Machine-learning estimates, not calculations

surrogate r²SCAN+rVV10 run on Re(0001) on TiSi2(010) (C49 structure) (remark: this method has passed no lab check, and failed one on pairs that react) finished: work of separation (WoS) = 5.03 J/m^2
surrogate r²SCAN+rVV10 run on Mo₂B(101) (CuAl2 type)–La(001) interface (remark: this method has passed no lab check, and failed one on pairs that react) finished: work of separation (WoS) = 3.23 J/m^2
surrogate r²SCAN+rVV10 run on body-centered cubic W(100) deposited on cubic BaF₂(111) (remark: this method failed a lab check: work of separation) finished: work of interfacial separation = 1.13 J/m^2
surrogate r²SCAN+rVV10 run on I4/mmm Gd2BiO2(101) on R-3m BaTiF6(01-12) (remark: this method failed a lab check: work of separation) finished: work of interfacial separation = 1.27 J/m^2
surrogate r²SCAN+rVV10 run on tetragonal MoO₂(100) deposited on hexagonal YSi₂(10-10) finished: work of interfacial separation = 1.87 J/m^2
surrogate r²SCAN+rVV10 run on zircon-type HfSiO₄(101) deposited on trigonal MgBr₂(0001) finished: work of interfacial separation = 0.39 J/m^2
surrogate r²SCAN+rVV10 run on MgCu2-type HfMo₂(111) deposited on hexagonal Cd(10-10) finished: work of interfacial separation = 3.32 J/m^2
surrogate r²SCAN+rVV10 run on Mn5Si3-type Ti₅Si₃(0001) deposited on monoclinic Ir₄Si₅(100) finished: work of interfacial separation = 3.97 J/m^2
surrogate r²SCAN+rVV10 run on hexagonal Re(10-10) deposited on cubic Nb₃Ge(111) finished: work of interfacial separation = 4.57 J/m^2
surrogate r²SCAN+rVV10 run on orthorhombic PdF₄(100) deposited on cubic CdTe(111)A finished: work of interfacial separation = 3.06 J/m^2
surrogate r²SCAN+rVV10 run on cubic RbCl(100) deposited on orthorhombic AlTaO₄(010) finished: work of interfacial separation = 0.88 J/m^2
surrogate r²SCAN+rVV10 run on rock-salt NbN(100) deposited on β-Mn-type Mo₃Al₂C(100) finished: work of interfacial separation = 3.68 J/m^2